ML estimates for real and hypothetical materials (not calculations):

Calculations on monolayer BiOBr on graphite with ML-r2SCAN+rVV10 yield a unrelaxed work of separation of 0.26 J/m².
Calculations on monolayer WSe2 on Au(100) with ML-r2SCAN+rVV10 yield a unrelaxed work of separation of 0.70 J/m².